# Output of a DFT surrogate for materials that may not exist (not calculations)

With ML-DFT (r2SCAN), we obtain for Sc3Mg2Pd2 (#12) an interband ε2 (2 eV) of 13.

Calculations on KSrBiTeO6 (R3) with ML-DFT (r2SCAN) yield a density of 6.4 g/cm³.

With ML-DFT (r2SCAN), we obtain for HfRh4Zn2Sn (#123) an absorption of a small sphere in water (700 to 1350 nm) of 4.9 μm²/μm³.

Calculations on Zr2Sc3V3C4S3 (#82) with ML-DFT (r2SCAN) yield a lowest plasmon of 20 eV.

Calculations on Nb12TiIn3 (#47) with ML-DFT (r2SCAN) yield a plasmonic quality −ε1/ε2 at 633 nm of 0.2.

Calculations on CaCo2Ge2 (#129) with ML-DFT (r2SCAN) yield a volume of 16 Å³ per atom.

With ML-DFT (r2SCAN), we obtain for Zr4Al4AgSn2Ru (#47) an elastic constant (C33) of 200 GPa.

With ML-DFT (r2SCAN), we obtain for a (201) slab of TcP3 (#62) a tensile surface stress averaged over directions of 1.2 N/m.